Note: every value here is a machine-learned estimate of the named method's result; none was calculated or measured. Some random noise has been added.

If ML-predicted DFT-HSE06 is used for a defect pair of O at an interstitial site and a substitutional Au impurity at the Ge site in zinc blende Si0.5Ge0.5 (ordered alloy structure), the resulting pair binding energy for neutral defects (energy released on pairing) is about 0.3 eV.
For an overlayer of NiAl (110) on WB (112) with 0.40 ML of B at the buried interface (remark: this method has passed no lab check, and failed one on pairs that react), we find the ML-predicted r2SCAN+rVV10 relaxed work of adhesion to be 3.4 J m-2.
Next is a vacant site bordered by two In in substitutional positions in germanium after capturing interstitial Ti, where ML-predicted DFT-HSE06 puts the attachment energy (one extra neutral interstitial joining a neutral cluster, positive if bound) at 2.0 eV.
Question: For the Li_Ge–Co_Ge center in diamond-cubic germanium (No. 227), what is the binding energy (positive means attraction) for neutral pair from neutral constituents in ML-predicted DFT-HSE06? Answer: 1.55 eV.
In the ML-predicted r2SCAN+rVV10 description of an overlayer of NiAl (110) on Mo$_{5}$Si$_{3}$ (101) with 9.6 atoms/nm² of S at the buried interface (remark: this method has passed no lab check, and failed one on pairs that react), the separation energy per unit area (after relaxation, impurity kept on the side that minimizes the energy) is 1.6 J m-2.
At the ML-predicted DFT-HSE06 level, the binding energy (positive if they attract) (between neutral defects) for As at the N position neighboring a Si-site vacancy (AsN–VSi) in β-Si₃N₄ (P6₃/m) is 7.01 eV.
The interstitial trapping energy that ML-predicted DFT-HSE06 assigns to a complex of one vacancy and four Al on adjoining lattice sites in diamond-cubic Ge after capturing an extra vanadium atom between lattice sites (remark: all defects neutral) is 2.60 eV.
Modelling the Fe interstitial next to the Na interstitial (Fe(i)–Na(i)) in zinc-blende Si0.5Ge0.5 (ordered mixed crystal) with ML-predicted DFT-HSE06, one finds that the binding energy (neutral defects, isolated defects minus complex) is 0.5 eV.
Within ML-predicted DFT-r2SCAN, the interface segregation energy (referenced to the dopant inside the semiconductor, negative if the best interface site attracts it) for the Ag interstitial where Hf$_{4}$CuSi$_{4}$ meets SiGe (110) (remark: an idealized interface) comes to about -2.0 eV.
The entry for Pt (111) deposited over 1.8 atoms/nm² of B on YF$_{3}$ (010) (remark: this method failed a lab check: a work of adhesion's change between two substrates) records the ML-predicted r2SCAN+rVV10 relaxed adhesion energy (work per area to split the interface, minimized over which surface keeps the impurity) as 0.6 J m-2.
The ML-predicted DFT-r2SCAN data give the best-site segregation energy for a single W interstitial placed at the Ag (fcc)-on-SiGe (001) interface (remark: an idealized interface) as -0.84 eV.
For an interface holding 4.0e14 atoms/cm² of N between Ti (0001) and ScN (001) (remark: this method failed its lab check), we find the ML-predicted r2SCAN+rVV10 interfacial work of separation to be about 3.1 J m-2.
